Estimates, from a fitted model

For each compound: ML-estimated band gap [eV]; ML-estimated Debye temperature [kelvin]; ML-estimated highest Raman-active frequency [cm⁻¹]; ML-estimated average atomic volume [Å³]; ML-estimated bulk modulus B [GPa]
CuSrN2O7 is 3.1 306 1533 12.84 38
Sn0.75Pb0.25S is 1.1 210 269 24.8 37
Pr2GeB2O8 is 5.4 520 1168 11.50 150
Bi2Te2.92O0.08 is 0.20 159 167 33.2 35
Rb3La0.9Ho0.1P2O8 is 7.4 331 1087 16.35 52
NaGeAuSe3 is 1.9 151 299 25.6 22
Mg2CdTe3 is 2.7 177 265 33.1 39
monoclinic CaCs2H10S2O13 (P21/c) is 6.8 263 2901 12.61 22
SbRhSe is 0.74 329 255 19.59 130
Eu0.94Gd0.06O is 1.0 343 261 16.93 110
AgBSe2 is 2.8 213 624 19.10 69
FLi3O4W is 5.2 404 962 11.12 57
Ti0.7Zr0.3O2 is 3.5 617 812 10.85 170
CoInO2 is 1.6 369 573 12.13 150
ScNb0.99Ta0.01O4 is 4.8 545 837 11.58 190
KCsPtC4Cl2Co4 is 1.6 248 1129 18.91 46
Ti4ZrTb2SrO14 is 3.4 535 830 11.86 180
IrScBr6 is 2.1 144 295 28.7 16
Al0.77In0.23As0.3Sb0.7 is 1.4 284 350 28.0 59
Zn0.57Ga0.43P0.1S0.9 is 2.7 319 424 20.4 59
Ga2Cs2GeSe6 is 2.3 157 318 31.6 17
InSr2O3F is 4.2 370 661 15.39 100
Si2N1.98P0.02O is 6.1 839 1096 11.87 140
LaBr3O9 is 5.3 257 863 15.74 39
Al2Bi2Cs2Se3Te4 is 1.1 143 369 35.7 19
In2GeTe3.36O0.64 is 0.9 158 467 30.7 25
BaCs4I12Pb3 is 2.2 105 118 47.3 12
Ba2Se5P2 is 2.0 182 424 29.0 28
Tl2Pd0.02Te0.98I6 is 1.4 105 160 40.1 16
CuGe2N2S2 is 1.6 328 864 17.09 53
SrSiCu2S4 is 3.1 328 523 20.0 73
Ca2ZnO2Cd2Se2 is 2.1 258 489 18.50 67